Machine-learning estimates for known or invented materials

Formula & Space group & Theory & Energy of formation [eV/atom] \\
\hline
tetragonal BeSiP2 & #115 & ML-r2SCAN+rVV10 & -0.4 \\